Approximate values: calculated results with some random noise added.

Q: What is the approximate HSE06 + spin-orbit coupling valence band offset ΔEv (positive if lower in In0.8125Ga0.1875As) for GaAs0.3125Sb0.6875/In0.8125Ga0.1875As on InP(001)? A: 0.62 eV.
Next is C on O's site next to Y on Zr's site in monoclinic ZrO2 (P21/c) (remark: C_O–Y_Zr(+5) may not be converged), where approximate PBE0 puts the trap level Et − Ev (5+/3+) at about 2.62 eV.
For reference, the approximate r2SCAN Eb for (F(O)-F(O))²⁺ from F(O)⁺ + F(O)⁺ (energy released on pairing) for the F(O)–F(O) complex in theta-aluminum oxide is -0.47 eV.
Approximate HSE06 (Ansatz, unrelaxed) puts the change in electron Schottky barrier height for Al for Ge in plane 4 (site 3, with 1 Ge and 3 Si as neighbours) at a contact of amorphous Ti0.50(Si,Ge)0.50 on Si0.5Ge0.5, sample 4 at 0.74 eV.
The value we adopt for the approximate r2SCAN+rVV10 with HSE06 band edges conduction band offset ΔEc (positive if lower in MoS2) of a PtSSe/MoS2 van der Waals heterostructure is about 0.22 eV.
Approximate HSE06 + spin-orbit coupling predicts the conduction band offset ΔEc (positive if lower in In0.5625Al0.4375As0.8125P0.1875) for the junction between In0.5625Al0.4375As0.8125P0.1875 and In0.9375Al0.0625P, strained to InP (110) to be -0.1 eV.
